Estimates from a network trained on simulations for materials that may not exist (not simulated directly)

Ba9 In9 Ir4 La4 Zn3 (C2/m, no. 12) by ML-r2SCAN -> ħω_p 1.9 eV
La3ZnAl3 (C2/m) by ML-r2SCAN -> ħω_p 1.8 eV